Output of a DFT surrogate for possibly hypothetical materials.

When SrAlF5 (C2/c) is calculated with ML-r2SCAN+U (remark: without LO-TO splitting), the highest zone-center phonon is 680 cm⁻¹.
We ran ML-DFT (r2SCAN) on a (10-10)-oriented BiMgSc surface (P-62m, hexagonal) and found that its surface energy is 0.66 J/m².
When Mo3Sr8BaO18 (P1, triclinic) is calculated with ML-HSE06, on the structure from r2SCANh, the electronic permittivity in HSE06 is 3.75.
We ran ML-r2SCAN+rVV10 on a (221)-oriented SnMnSr2O6 surface (Fm-3m, cubic) and found that its ionization energy is 5.39 eV.